ML estimates for materials that may not exist.

Crystal	Symmetry	System	Theory	Remark	Result
BaCaAgZn	P3221	-	ML-r²SCAN	-	plasma frequency 2.41 eV
tetragonal Co₄InGe₆	I4̄2m	-	ML-GGA-PBEsol	-	estimated band gap 0.00 eV
Er4S3	I-43d	(211) surface	ML-r²SCAN	-	surface energy 1.07 J/m2
ZnCdSe (Zn fraction 0.4375)/Hg₀.₁₂₅Zn₀.₃₁₂₅Mg₀.₅₆₂₅Se heterostructure, strained to AlAs₀.₃₇₅Sb₀.₆₂₅ (001)	-	-	ML-HSE06+SOC	this method failed a lab check	electron barrier from the first layer into the second 0.38 eV